# Surrogate-model predictions for possibly hypothetical materials (not first-principles results)

[ML-r2SCAN with HSE06's shift] amorphous Ba76Zr24 oxide (remark: a learned potential made the glass; this method failed a lab check): predicted Tauc gap = 4.3 eV
[ML-r2SCAN on a learned potential's paths] tetragonal SrGe₂SnN₄ [#121], vacancy-mediated Sr self-diffusion, ion charge: 2, path: the easiest: migration barrier = 2.3 eV